Cs2Mg(H2Mo2O7)2·2H2O in P-1 was studied in ML-r2SCAN, where its static dielectric constant equals 7. Within ML-r2SCAN+U, with HSE06's ε∞, BaCoF6 in C2/m is found to have a static dielectric constant of 8. Within ML-r2SCAN+D4, BiAsO3 in P2_1/c is found to have a static dielectric constant of 19. Within ML-r2SCAN+rVV10, CsSr2RuIO9 in C222_1 is found to have a static dielectric constant of 11. Within ML-r2SCAN+U and HSE06, Th2WO6 in R3m is found to have a static dielectric constant of 26. ThSnO4 in C2/c was studied in ML-r2SCAN, where its static dielectric constant equals 19. SrRh2(P2O7)2 in P-1 was studied in ML-r2SCAN, where its static dielectric constant equals 8. Ba3PuZr2O9 in P-3m1 was studied in ML-r2SCAN, where its static dielectric constant equals 39. Within ML-r2SCANh, Hg5Ba7S12 in I-4 is found to have a static dielectric constant of 17. Within ML-r2SCAN+U, with HSE06's ε∞, VMo3P3WO20 in P4/mmm is found to have a static dielectric constant of 12. Within ML-r2SCAN and r2SCAN+rVV10, CaSeO4·2H2O in C2/c is found to have a static dielectric constant of 6.1. Within ML-HSEsol, K2HgSnSe4 in I-42m is found to have a static dielectric constant of 11. Within ML-r2SCAN, Sr3As2S6 in C2/c is found to have a static dielectric constant of 12. Within ML-r2SCAN, AsO2F in I-4m2 is found to have a static dielectric constant of 7. GaPSe3S in P1 was studied in ML-r2SCAN and r2SCAN+rVV10, where its static dielectric constant equals 9. BiInSe3 in P2_1/m was studied in ML-r2SCAN and r2SCAN+rVV10, where its static dielectric constant equals 32.